None of the values below was calculated or measured; each is a machine-learned estimate of what the named method would yield. Some random noise has been added.

We report the ML-predicted HSE06 binding energy (drop in energy from two distant neutral defects to one neutral pair) for Ba substituting for Si directly beside a single Si vacancy in SiGe, ordered as zinc blende (the real alloy is random) as about 2.81 eV.
Turning to interstitial Li and Bi on the As sublattice on neighbouring sites in zinc-blende AlAs (remark: all defects neutral), the ML-predicted HSE06 defect-defect binding energy amounts to 0.61 eV.
For a system consisting of V-ended SrVO3(001) (cubic perovskite structure) covered first with 12.3 B atoms per square nanometre and then with Ag(001) (remark: not checked against measurements), the ML-predicted r2SCAN interfacial work of separation is 1.7 J/m2.
Within ML-predicted HSE06, the trapping energy (energy released when the neutral cluster binds one more neutral interstitial) for one Ti atom in an interstitial position bound to a vacancy decorated with three Sb on adjacent substitutional sites in germanium comes to about 1.4 eV.
